Formula	Symmetry	Case	Theory	Remark	Result
Fr₂LiVO₄(110)	Cmc2₁	from the bulk band edges	ML-r²SCAN	-	VBM depth below vacuum 4.7 eV
(C₃AsP₃F₈)₃(C₃AsP₃IF₇)	P1	(010) surface	ML-r2SCAN+rVV10	-	surface energy 0.1 J/m2
amorphous Al38Hf33Si29 oxynitride with 70% N	-	-	ML-r2SCAN with HSE06's shift	a learned potential made the glass; this method failed a lab check	estimated optical band gap (Tauc) 3.8 eV
Pd in Ru at 550 K	-	-	ML-r²SCAN	-	GB segregation free energy -0.4 eV
Zr₂MoRe₃(02-21)	R-3m	-	ML-r²SCAN	-	E_vac − EF 4.1 eV
Hf₂Cu₂Al	P31m	-	ML-r²SCAN	-	E_form -0.3 eV per atom
Rb₄OsO₆	R-3c	-	ML-r²SCAN	-	κL (avg., isotopically pure, 300 K, r2SCAN-BTE) 1.0 W/m·K
Bi₂O₃(010) covered by Be(0001)	-	-	ML-r2SCAN+rVV10 with HSE06 band edges	-	n-SBH 1.2 eV